According to ML-r2SCAN with HSE06 band edges, TiSb on Ge(111) (remark: this method failed a lab check) has a Schottky barrier Φ_n of 0.49 eV.
According to ML-r2SCAN with HSE06 band edges, ZnO (000-1) contacted by Nb4N5 (remark: this method failed a lab check) has a Schottky barrier Φ_n of 0.17 eV.
According to ML-r2SCAN with HSE06 band edges, InAlAs2 (001) contacted by TaAl3 (remark: this method failed a lab check) has a Schottky barrier Φ_n of 0.39 eV.
At the ML-r2SCAN with HSE06 band edges level, diamond (111) contacted by Re (remark: this method failed a lab check) shows a Schottky barrier Φ_n of 4.43 eV.
According to ML-r2SCAN with HSE06 band edges, Si (110) contacted by Mo2N, with interfacial La (remark: this method failed a lab check) has a Schottky barrier Φ_n of 0.40 eV.
According to ML-r2SCAN with HSE06 band edges, β-Ga2O3 (001) contacted by LaZn (remark: this method failed a lab check) has a Schottky barrier Φ_n of -0.10 eV.
At the ML-r2SCAN with HSE06 band edges level, InP (001) contacted by ZrOs2 (remark: this method failed a lab check) shows a Schottky barrier Φ_n of 0.27 eV.
At the ML-r2SCAN with HSE06 band edges level, F-terminated diamond (001) contacted by ZrC (remark: this method failed a lab check) shows a Schottky barrier Φ_n of 1.14 eV.
At the ML-r2SCAN with HSE06 band edges level, Ti2N on 3C-SiC(001) (remark: this method failed a lab check) shows a Schottky barrier Φ_n of 0.37 eV.
According to ML-r2SCAN with HSE06 band edges, AlGaAs2 (001) contacted by Pd2Si (remark: this method failed a lab check) has a Schottky barrier Φ_n of 1.03 eV.
At the ML-r2SCAN with HSE06 band edges level, CdTe (110) contacted by HfRh3 (remark: this method failed a lab check) shows a Schottky barrier Φ_n of 0.11 eV.
According to ML-r2SCAN with HSE06 band edges, Cu2Sb on ZnO(0001) (remark: this method failed a lab check) has a Schottky barrier Φ_n of -0.26 eV.
At the ML-r2SCAN with HSE06 band edges level, 3C-SiC (001) contacted by PtSb (remark: this method failed a lab check) shows a Schottky barrier Φ_n of 0.72 eV.
At the ML-r2SCAN with HSE06 band edges level, O-terminated diamond (110) contacted by V3Sb (remark: this method failed a lab check) shows a Schottky barrier Φ_n of 3.14 eV.
According to ML-r2SCAN with HSE06 band edges, Si (001) contacted by HfRu (remark: this method failed a lab check) has a Schottky barrier Φ_n of 0.36 eV.
According to ML-r2SCAN with HSE06 band edges, GaN (10-10) contacted by Sc5Si3 (remark: this method failed a lab check) has a Schottky barrier Φ_n of 0.75 eV.
According to ML-r2SCAN with HSE06 band edges, AlN (000-1) contacted by ScAs (remark: this method failed a lab check) has a Schottky barrier Φ_n of 2.37 eV.
At the ML-r2SCAN with HSE06 band edges level, PdCu on GaAs(001) (remark: this method failed a lab check) shows a Schottky barrier Φ_n of 0.68 eV.
According to ML-r2SCAN with HSE06 band edges, 6H-SiC (000-1) contacted by ZrB12 (remark: this method failed a lab check) has a Schottky barrier Φ_n of 1.50 eV.
According to ML-r2SCAN with HSE06 band edges, Si (110) contacted by ScNiGa2, with interfacial Se (remark: this method failed a lab check) has a Schottky barrier Φ_n of 0.29 eV.
At the ML-r2SCAN with HSE06 band edges level, 3C-SiC (001) contacted by Y5Si3 (remark: this method failed a lab check) shows a Schottky barrier Φ_n of 0.39 eV.
At the ML-r2SCAN with HSE06 band edges level, O-terminated diamond (001) contacted by AuCu (remark: this method failed a lab check) shows a Schottky barrier Φ_n of 2.81 eV.
According to ML-r2SCAN with HSE06 band edges, F-terminated diamond (001) contacted by TiS (remark: this method failed a lab check) has a Schottky barrier Φ_n of 0.73 eV.
According to ML-r2SCAN with HSE06 band edges, AlGaN2 (10-10) contacted by Hf4CuSi4 (remark: this method failed a lab check) has a Schottky barrier Φ_n of 1.41 eV.
At the ML-r2SCAN with HSE06 band edges level, diamond (001) contacted by VAu2 (remark: this method failed a lab check) shows a Schottky barrier Φ_n of 4.11 eV.
According to ML-r2SCAN with HSE06 band edges, AlP (001) contacted by TiRe (remark: this method failed a lab check) has a Schottky barrier Φ_n of 0.52 eV.
According to ML-r2SCAN with HSE06 band edges, 6H-SiC (000-1) contacted by V3Pd (remark: this method failed a lab check) has a Schottky barrier Φ_n of 1.04 eV.
At the ML-r2SCAN with HSE06 band edges level, ZnTe (001) contacted by Pt3Si (remark: this method failed a lab check) shows a Schottky barrier Φ_n of 1.31 eV.
According to ML-r2SCAN with HSE06 band edges, Zr3Si2 on 4H-SiC(000-1) (remark: this method failed a lab check) has a Schottky barrier Φ_n of 1.26 eV.
At the ML-r2SCAN with HSE06 band edges level, Si (001) contacted by Pd3P (remark: this method failed a lab check) shows a Schottky barrier Φ_n of 0.57 eV.
According to ML-r2SCAN with HSE06 band edges, AlGaN2 (000-1) contacted by ZrCu5 (remark: this method failed a lab check) has a Schottky barrier Φ_n of 1.95 eV.
According to ML-r2SCAN with HSE06 band edges, AlN (000-1) contacted by Nb3Sb (remark: this method failed a lab check) has a Schottky barrier Φ_n of 2.05 eV.